Calculated results with some random noise added

Ga on Al's site next to a vacancy of Al in α-Al2O3 (R-3c) was studied in approximate HSE (remark: Ga_Al–v_Al(+1) can rearrange into a lower defect; Ga_Al–v_Al can rearrange into a lower defect; the host may rearrange around v_Al(+1); v_Al can rearrange into a lower defect), where its pairing energy (Ga_Al (q = 0) + V_Al (q = +1) → (Ga_Al–V_Al) (q = +1), positive if bound) equals 0.05 eV.

Within approximate HSE, a Cl substitutional on C paired with an Al substitutional on Si in 4H-SiC (No. 186) is found to have a pairing energy (Al_Si (q = -1) + Cl_C (q = +1) → (Al_Si–Cl_C) (q = 0), positive if bound) of 1.5 eV.

Within approximate r²SCAN, interstitial Br (Br_i) diffusion in ordered zinc-blende In0.5Ga0.5As (-1 charge state) is found to have a migration barrier in the (0 0 1) plane of 0.99 eV.

A S substitutional on P paired with P on the In site in InP was studied in approximate HSE, where its pairing energy (P_In (q = 0) + S_P (q = +1) → (P_In–S_P) (q = +1), positive if bound) equals 1.63 eV.